Output of a DFT surrogate (not first-principles results).

C4H5O4NSe (space group P-1) / ML-r2SCAN+rVV10 shifted to the HSE06 gap / onset of direct absorption at 1 per μm: 4.34 eV
KTcO4 (space group I41/a) / ML-r2SCAN / vibrational free energy (1000 K): -282 meV/atom
non-crystalline Si13.4Zn13W6.2In3.6O63.8 / ML-r2SCAN+rVV10 (remark: a learned potential made the glass) / mean bond length: 1.854 Å
CaZn6S3I8 (space group Pnma) / ML-r2SCAN+rVV10 / Debye temperature of the mean phonon frequency: 258 K